According to ML-r2SCAN meta-GGA, the NaCl·H2O(012) surface (Pmma) has an IP of 6.91 eV.
At the ML-r²SCAN+rVV10 level, Ni(111) on B-ended TaB2(0001) (aluminium diboride structure) (remark: this method failed a lab check) shows a work of separation of 4.23 J/m2.
According to ML-r²SCAN with HSE06 band edges, Li on S's site in LiAc2InS5 (Cmc21) (remark: further charges may be stable) has a (+/0) thermodynamic transition level above the valence band edge of 2.31 eV.
According to ML-r²SCAN+rVV10 with HSE06 band edges, single-layer SnSe2 contacted by Mo (100) (remark: this method failed a lab check) has an n-type SBH of 0.29 eV.
According to ML-r2SCAN meta-GGA, Ra5Ge5Se6S9 (C2/m) (temperature: 300) has an average LTC at room temperature excluding isotope scattering, from r2SCAN Boltzmann transport calculations of 0.47 W m-1 K-1.
At the ML-r2SCAN meta-GGA level, RhPt3Ni3Co (Pm-3m) (remark: without LO-TO splitting) shows a highest-frequency Γ mode without LO–TO splitting of 240 cm^-1.
According to ML-r²SCAN+rVV10, amorphous 78SnO2·9.9Al2O3·12.1TiO2 (remark: a learned potential made the glass) has a density (d) of 5.89 g cm⁻³.
According to ML-r2SCAN meta-GGA, Y2BFe2 (I4/mmm) has an unscreened plasma frequency of 2.39 eV.